About these data: all values are estimated by a machine-learned model of the named method and are neither calculated nor measured. Some random noise has been added.

In the case of the Bi(0001)/YVO4(100) (zircon structure) boundary decorated with 12.0 atoms/nm² of F (remark: this method failed a lab check: a work of adhesion's change between two substrates), the relaxed interfacial work of separation from estimated r2SCAN+rVV10 is about 0.6 J/m2.
The estimated r2SCAN result for the relaxed separation work of the Ag(111)-on-Pd2Si(10-11) (Fe2P structure) interface carrying a sheet density of 7.0e14 Cl atoms per cm² (remark: not checked against measurements) is 0.53 J/m².
Method: estimated r2SCAN; property: work of separation; structure: the interface between Mg(0001) and HfO2(-111) (baddeleyite structure) containing 9.2e14 H atoms per square centimetre (remark: not checked against measurements); value: 1.2 J/m2.
Note on Pd(111) on tetragonal zirconia-type HfO2(101) with Mn at a dose of 4.5e14 cm^-2 trapped beneath the film (remark: not checked against measurements): work of adhesion (energy per area to part the interface into relaxed surfaces, leaving the impurity where the energy is lower) with estimated r2SCAN is about 1.1 J/m².
For reference, the estimated r2SCAN interfacial work of separation (both surfaces relaxed, impurity retained by the one that binds it more strongly) for the Ru(0001)/baddeleyite-type HfO2(111) junction incorporating O at 8.2 atoms per nm² (remark: not checked against measurements) is about 0.6 J/m2.
Q: What is the estimated r2SCAN+rVV10 relaxed work of adhesion for a film of Al(111) on V-ended aluminium diboride-type VB2(0001) with 1.1e15 H atoms per square centimetre at the interface (remark: this method has passed no lab check, and failed one on pairs that react)? A: 1.4 J/m².
For the Ag(111)-on-orthorhombic perovskite-type LaGaO3(010) interface carrying 7.7 atoms/nm² of S (remark: not checked against measurements), the relaxed adhesion energy (work per area to split the interface, minimized over which surface keeps the impurity) expected from estimated r2SCAN is 0.9 J/m².
Note on the Pt(001)/PdCoO2(01-12) (delafossite structure) junction incorporating a sheet density of 4.4e14 Cr atoms per cm² (remark: not checked against measurements): relaxed work of separation (impurity left on the energetically preferred surface) with estimated r2SCAN is 1.77 J/m2.
Checked the estimated r2SCAN film-substrate work of separation (including relaxation, with the impurity remaining on the surface where it is more stable) for CuPd(110) on bixbyite-type In2O3(110) with 2/3 ML of C trapped beneath the film (remark: not checked against measurements) and got 0.7 J/m².
With the estimated r2SCAN+rVV10 functional, the relaxed film-substrate work of separation for a layer of Pb(111) on a substrate of AlF3(01-12) (rhombohedral trifluoride structure) with P at 12.5 atoms per nm² sandwiched between them (remark: this method failed a lab check: a work of adhesion's change between two substrates) works out to 0.3 J/m2.
In this work, the film-substrate work of separation (including relaxation, with the impurity remaining on the surface where it is more stable) for Rh(111) bonded to ZrO2(-111) (baddeleyite structure) with 9.0 atoms of Cl per square nanometre in between (remark: not checked against measurements) at the estimated r2SCAN level is about 0.2 J/m2.
The estimated r2SCAN value of the relaxed separation energy per unit area for an overlayer of Ag(001) on CuAl2-type Ta2B(101) with Cl at 13.8 atoms per nm² at the buried interface (remark: not checked against measurements) is 1.2 J/m2.
In the estimated r2SCAN+rVV10 description of Pb-ended tetragonal perovskite-type PbTiO3(100) covered first with O at 2/3 monolayer coverage and then with Re(0001) (remark: this method failed a lab check: a work of adhesion's change between two substrates), the relaxed separation work is 0.59 J/m2.
The short answer is that the estimated r2SCAN+rVV10 work of separation after relaxation for Cu(111)/TiSi-ended Mn5Si3-type Ti5Si3(0001) with 1.0e15 F atoms per square centimetre between film and substrate (remark: this method has passed no lab check, and failed one on pairs that react) is 0.8 J/m2.
